Machine-learning estimates (not simulated directly)

Within an ML model of a learned potential, amorphous Se-Ge-Te (19 at.% Ge and 9 at.% Te, balance Se) is found to have a ρ of 4.2 g/cm3.